None of the values below was calculated or measured; each is a machine-learned estimate of what the named method would yield. Some random noise has been added.

Applied to a single N atom replacing Si sitting between the Rh₃Se₈ film and the Si (100) surface (remark: an idealized interface), estimated DFT (r2SCAN) gives the interface segregation energy as -2.5 eV.
Using estimated hybrid DFT (HSE06), we find that the binding energy (positive if they attract) (between neutral defects) for interstitial nickel adjacent to substitutional silver on the titanium site in rutile TiO₂ (No. 136) is 4.0 eV.
According to estimated hybrid DFT (HSE06), the total binding energy (fully separated minus clustered, neutral charge states throughout) for the vacancy-centred Mg3SnV cluster in α-Ge equals about 4.1 eV.
What does estimated DFT (r2SCAN) give for the interfacial segregation energy of one Sn atom in place of a host Ge atom at the boundary between Ge (100) and a film of amorphous La₀.₆Al₀.₄O₁.₅ (remark: an idealized interface; a learned potential made the glass)? about -0.5 eV.
With estimated DFT (r2SCAN), the work of separation (relaxed separated slabs minus the joined interface, per unit area, with the impurity on its preferred side) for Ba (110) on ThO₂ (111) with a sheet density of 6.6e14 Mg atoms per cm² trapped beneath the film (remark: not checked against measurements) is about 0.6 J/m2.
The interfacial work of separation (both surfaces relaxed, impurity retained by the one that binds it more strongly) that estimated DFT (r2SCAN) assigns to a film of Cr (110) on Sn-terminated Zr₂SnC (0001) with Cl at 4.1 atoms per nm² at the interface (remark: not checked against measurements) is 0.54 J/m2.
The predicted binding energy (positive if they attract) (between neutral defects) for a tantalum–ruthenium defect pair ($\mathrm{Ta_{Ge}}$–$\mathrm{Ru_{i}}$) in zinc-blende Si$_{0.5}$Ge$_{0.5}$ (ordered arrangement of the alloy atoms), using estimated hybrid DFT (HSE06), is 1.9 eV.
Method: estimated DFT (r2SCAN); property: dopant segregation energy (positive if the dopant prefers the semiconductor interior to every interface site); structure: the Co_i defect placed at the HfGe-on-Ge (110) interface (remark: an idealized interface); value: -2.3 eV.
The estimated hybrid DFT (HSE06) number for the E_bind (positive = bound) for neutral defects of H on Ge's site next to Sc on Si's site in zinc-blende SiGe (F-43m, an ordered alloy) is 2.5 eV.
With estimated DFT (r2SCAN), the relaxed separation energy per unit area for a film of Mo (110) on V-terminated V₃Si (001) with Cl at a dose of 5.7e14 cm^-2 at the interface (remark: not checked against measurements) is about 0.5 J/m2.
